Estimates, from a fitted model

compound | ML-estimated ε_∞
GeB4Te7: 11
BaBRhO4: 4.1
Ti4Cu3EuO12: 6.8
Ca11Sr15Si13: 12
Ca2Sb5F29: 2.0
Ge3(YO3)4: 3.3
orthorhombic rhodium orthophosphate [No. 74]: 4.2
Sm1.87Bi0.13Ir2O7: 7.9